formula	symmetry	system	theory	remark	result
SnRu₂Zr₃LaBaSe(001)	P4/nmm	-	ML-r²SCAN	-	E_surf 0.28 J/m²
TiN(001) on BAs(110) (zinc blende structure)	-	-	ML-r2SCAN+rVV10	this method failed a lab check	interfacial work of separation 1.16 J/m²
1L-WSi₂N₄ supported on IrO₂(110)	-	-	ML-r2SCAN+rVV10	-	Wad (unrelaxed) 0.55 J/m²
Sb₃In₅S₁₂(201̄)	C2/m	from the bulk band edges	ML-r²SCAN	-	ionisation energy 6.02 eV
I-42d AgInSe2(103) on Pnnm FeAs2(010)	-	-	ML-r2SCAN+rVV10 with HSE06 band edges	-	ΔEv (AgInSe₂ relative to FeAs₂) 0.17 eV
melt-quenched amorphous S-Ta-Ge (9 at.% Ta and 9 at.% Ge, balance S)	-	-	ML-HSE	a learned potential made the glass	estimated bandgap energy with band tails omitted 2.76 eV
Al₄SiO₈	C2/m	aluminum-site titanium (Ti_Al)	ML-r2SCAN with HSE06 band edges	further charges may be stable	acceptor level (0/-) above Ev 5.99 eV
Pb₂BO₃Br	P321	oxygen-site nitrogen (N_O), in the growth that favours it most	ML-r2SCAN with HSE06 band edges	further charges may be stable	E_form (EF at midgap) 2.22 eV